Estimates, from a fitted model

For each compound: ML-estimated Debye temperature [kelvin]; ML-estimated average volume per atom [Å³]; ML-estimated total thermal conductivity [W/(m K)]; ML-estimated highest Γ-point phonon frequency [cm⁻¹]
LuGa$_4$Ni, 297 16.6 29.2 250
Mg$_2$Cd, 278 22 76 240
Li$_2$Be$_3$B, 859 10.4 40.0 890
Ba$_3$TiTa$_2$O$_9$, 426 13.6 1.93 760
SmPtSb, 254 24 2.59 160
RbMn$_2$S$_2$, 237 24 1.92 330
AgPdSb, 185 18.6 16.7 180
Nb5Si4Pd4 (space group I4/m), 385 15.2 10.0 410
Cu$_2$GeTa, 268 13.8 18.6 240
Lu4Ga6Pt15Au2, 237 16.4 13.8 250
Fe$_3$IrSi, 344 12.4 7.8 400
NdNb₆Sn₆, 342 21 4.98 280
Sm7Te2Pd2, 187 28 2.61 150
GaSi$_4$PH$_{14}$, 272 13.3 2.31 2400
Ba$_{0.92}$Co$_4$Sb$_{5.8}$Si$_{6.2}$, 398 18.9 5.4 420
Ba$_2$Dy$_2$ZnSb$_4$, 202 32 0.81 190